Machine-learning estimates, not calculations

tetragonal Zr3Si(110)/cubic HfW2(110) by estimated r2SCAN+rVV10 -> interfacial work of separation 5.1 J m⁻²
Fm-3m ThP(100) on Pm-3m RbGeI3(100) by estimated r2SCAN+rVV10 (remark: this method failed a lab check: work of separation) -> interfacial work of separation 0.7 J m⁻²
cubic ThSe(100)/orthorhombic SrCaSi(100) by estimated r2SCAN+rVV10 (remark: this method failed a lab check: work of separation) -> interfacial work of separation 0.6 J m⁻²
CuZn(110)/layered boron nitride-structured BN(0001) interface by estimated r2SCAN+rVV10 (remark: this method failed its lab check) -> interfacial work of separation 0.4 J m⁻²
cubic Li(100)/orthorhombic Pd3S(111) by estimated r2SCAN+rVV10 -> interfacial work of separation 2.6 J m⁻²
cubic CsBr(110)/orthorhombic LaYO3(100) by estimated r2SCAN+rVV10 -> interfacial work of separation 0.6 J m⁻²
cubic Co2FeAl(100)/cubic SrPd2(110) by estimated r2SCAN+rVV10 -> interfacial work of separation 2.7 J m⁻²
monoclinic Ca3WO6(001)/cubic CaF2(110) by estimated r2SCAN+rVV10 -> interfacial work of separation 1.1 J m⁻²